Surrogate-model predictions for materials that may not exist (not calculations)

Formula  Method  Valence-band edge of SiC above that of BiNbO₄ [eV]
4H SiC (0001)A on orthorhombic BiNbO₄ (010)  ML-r²SCAN+rVV10 with HSE06 band edges  1.6